{"formula": "TaNi2(112) [I4/mmm] contact to CaMg2Bi2(0001) [P-3m1]", "xc": "ML-r²SCAN+rVV10 with HSE06 band edges", "remark": "this method failed a lab check", "electron Schottky barrier [eV]": 0.55}
{"formula": "Ti2Ta3In6", "sg": "Cmmm", "xc": "ML-r2SCAN", "bare plasma frequency ωpl [eV]": 3.12}
{"formula": "P4/mmm TaRu(101) on I4/mcm Hf2Ge(211)", "xc": "ML-r²SCAN+rVV10", "remark": "this method failed a lab check", "work per unit area to separate the interface into two free surfaces [J/m²]": 4.21}
{"formula": "BaAg2SiF8", "sg": "P2/m", "xc": "ML-r2SCAN", "effective mass of a hole (m*h) [m₀]": 9.8}